compound, space group, case, functional, remark, result
β-(AlxGa1−x)2O3 (x = 0.125)/β-Al1.25In0.25Ga0.5O3 heterojunction (substrate: β-AlIn0.25Ga0.75O3(−201)), -, -, an ML model of a dielectric-dependent hybrid + spin-orbit coupling, this method failed a lab check, hole barrier from the first layer into the second 0.08 eV
Dy7F3O9 (01-12) surface, #146, from the bulk band edges, ML-r2SCAN, 4f levels left out, ionization potential 5.61 eV
Bi2O7Sr2, #74, tin-for-bismuth substitution, ML-r²SCAN with HSE06 band edges, further charges may be stable, transition level above valence band (0/-1) 0.80 eV
CuBe3AlO5, R3m, "(11-20) surface, from the bulk band edges", ML-r2SCAN, -, ionization potential 4.73 eV
Br6CaK4, #167, temperature: 300 K, ML-r²SCAN+rVV10, -, isotopically pure lattice thermal conductivity 0.50 W/(m K)
a-Ta2O5-GeO2 (molar ratio 63.9:36.1), -, -, ML-r²SCAN+rVV10, a learned potential made the glass, formation energy -2.76 eV/atom
C4H12N2O8SeU, #12, -, ML-r²SCAN+rVV10, -, hole mass 10.0 m_e
GaAs0.75P0.25/In0.375Ga0.625P on GaAs(001), -, -, ML-HSE06 + spin-orbit coupling, this method failed a lab check, hole barrier from the first layer into the second 0.36 eV
ScNiBi, F-43m, C on Bi's site, ML-r²SCAN with HSE06 band edges, further charges may be stable, transition level above valence band (0/-1) 0.00 eV
AlAs1−xSbx (x = 0.25)/Si1−xGex (x = 0.25) heterojunction (substrate: GaAs(110)), -, -, ML-HSE06 + spin-orbit coupling, this method failed a lab check, hole barrier from the first layer into the second -0.15 eV
Ba5Hf4ZrO15, R3m, -, ML-r2SCAN, -, electronic permittivity by r2SCAN 4.34
VB–InP(110) interface, -, -, ML-r2SCAN, -, interface energy 1.84 J/m²